1. Al0.0625Ga0.9375P/In0.0625Al0.9375As on Ge(110): ML-HSE06+SOC (remark: this method failed a lab check) electron barrier from the first layer into the second 0.00 eV
2. GaSb/In0.1875Al0.8125As0.6875Sb0.3125, strained to AlAs0.25Sb0.75 (001): ML-HSE06+SOC (remark: this method failed a lab check) electron barrier from the first layer into the second 0.09 eV